# Predictions of a model fitted to DFT for known or invented materials (not simulated directly)

1L-MoSe2 with an Al0.9Y0.1O1.5 overlayer by ML-r2SCAN with hybrid band edges (remark: a learned potential made the glass; this method failed a lab check) -> electron barrier 1.87 eV
CaGe7N10 in Pc by ML-r²SCAN -> mean electron effective mass 0.30 electron masses